{"formula": "Al8Ga8Co7Pt", "sg": "Amm2, No. 38", "xc": "ML-DFT-r2SCAN", "volume [Å³ per atom]": 13}
{"formula": "La6SiBi2Sb3", "sg": "P-6m2", "xc": "ML-r²SCAN+rVV10", "volume [Å³ per atom]": 34}